Approximate values from a learned model for possibly hypothetical materials (not simulated directly):

formula & space group & theory & predicted energy gap [eV] \\
\hline
La$_{10}$Sc$_{3}$Sn$_{2}$Sr$_{5}$Zr$_{4}$ & Pm & ML-r²SCAN & 0.00 \\
Ga$_{2}$Ge$_{5}$Zn & I4/mmm & ML-r²SCAN & 0.00 \\